Mg$_{2}$YAg$_{5}$S$_{6}$ (space group C2/m, #12)
functional: ML-r2SCAN shifted to the HSE06 gap
birefringence at long wavelengths: 0.10

SrZrNOF (space group P4/nmm, #129)
functional: ML-DFT (r2SCAN)
volume: 15 Å³ per atom